Predictions of a model fitted to DFT for possibly hypothetical materials (not first-principles results):

formula	symmetry	case	theory	remark	result
melt-quenched amorphous Mg₀.₅₁Si₀.₄₁Y₀.₀₈Ox	-	-	ML-r2SCAN meta-GGA	a learned potential made the glass	predicted band gap Eg including band-tail states 4.3 eV
ScB₁₂–SiGe(100) interface	-	-	ML-r2SCAN with HSE06 band edges	this method failed a lab check	Schottky barrier height for electrons 0.5 eV
Ge7Si9	Pm	Al on Ge's site, in the growth that favours it most	ML-r2SCAN with HSE06 band edges	further charges may be stable	defect formation energy at mid-gap 0.3 eV
a-Fe–Ta–Si (59 at.% Fe, 30 at.% Ta and 11 at.% Si)	-	-	ML-r2SCAN meta-GGA	a learned potential made the glass; the modulus is about 15% above a fully relaxed glass's	E 161 GPa